A fitted model's guesses for materials that may not exist (not calculations).

Within an ML model of a learned potential, amorphous As12Sb6Te51Se31 (at.%) is found to have a mass density ρm of 5.27 g/cm3.
amorphous (SrO)0.511(SiO2)0.426(Sc2O3)0.064 was studied in an ML model of a learned potential, where its mass density ρm equals 3.68 g/cm3.
Within an ML model of a learned potential, amorphous Si58Al39Y3 oxynitride with 24% N is found to have a mass density ρm of 2.76 g/cm3.
amorphous Si10Ga16Te50Se24 was studied in an ML model of a learned potential, where its mass density ρm equals 4.78 g/cm3.
amorphous Sc70As30 oxynitride with 24% N was studied in an ML model of a learned potential, where its mass density ρm equals 4.07 g/cm3.
Within an ML model of a learned potential, amorphous (Al2O3)0.293(SiO2)0.571(Ta2O5)0.136 is found to have a mass density ρm of 3.47 g/cm3.
Within an ML model of a learned potential, amorphous Ge23Te12Se50S15 is found to have a mass density ρm of 3.90 g/cm3.
melt-quenched amorphous Si₀.₇Al₀.₃OxNy (N/(N+O) = 0.37) was studied in an ML model of a learned potential, where its mass density ρm equals 2.71 g/cm3.
amorphous Ge22Si11Te11Se56 (at.%) was studied in an ML model of a learned potential, where its mass density ρm equals 3.94 g/cm3.
amorphous As51S5Se44 was studied in an ML model of a learned potential, where its mass density ρm equals 4.18 g/cm3.
Within an ML model of a learned potential, amorphous Te0.73Al0.17Y0.1O1.73N0.09 is found to have a mass density ρm of 4.49 g/cm3.
amorphous As31Ge8Ga61 was studied in an ML model of a learned potential, where its mass density ρm equals 4.83 g/cm3.
Within an ML model of a learned potential, amorphous Al39Sb27Y18Ta16 oxide is found to have a mass density ρm of 4.78 g/cm3.
Within an ML model of a learned potential, amorphous (SiO2)0.463(MgO)0.407(Y2O3)0.062(La2O3)0.068 is found to have a mass density ρm of 3.57 g/cm3.
melt-quenched amorphous Ta₀.₆Al₀.₃₂Mg₀.₀₈OxNy (N/(N+O) = 0.4) was studied in an ML model of a learned potential, where its mass density ρm equals 6.09 g/cm3.
Within an ML model of a learned potential, amorphous Sb26S74 (at.%) is found to have a mass density ρm of 3.44 g/cm3.
Within an ML model of a learned potential, amorphous Al9As30Se61 (at.%) is found to have a mass density ρm of 4.17 g/cm3.
amorphous (SiO2)0.621(Ta2O5)0.214(Al2O3)0.166 was studied in an ML model of a learned potential, where its mass density ρm equals 3.84 g/cm3.
Within an ML model of a learned potential, amorphous Si0.64Ta0.36O1.61N0.38 is found to have a mass density ρm of 4.24 g/cm3.
amorphous (MgO)0.55(SiO2)0.45 was studied in an ML model of a learned potential, where its mass density ρm equals 2.67 g/cm3.
Within an ML model of a learned potential, amorphous Si24S76 (at.%) is found to have a mass density ρm of 1.79 g/cm3.
amorphous Ga3Si34Te63 (at.%) was studied in an ML model of a learned potential, where its mass density ρm equals 4.21 g/cm3.
amorphous (SiO2)0.837(Y2O3)0.163 was studied in an ML model of a learned potential, where its mass density ρm equals 3.02 g/cm3.
amorphous (SiO2)0.624(Sc2O3)0.248(SrO)0.102(Y2O3)0.025 was studied in an ML model of a learned potential, where its mass density ρm equals 3.15 g/cm3.